Approximate values from a learned model for possibly hypothetical materials (not calculations):

CsRbCo2Te2 in Cm by ML-r²SCAN + SOC -> valence spin splitting 3.56 meV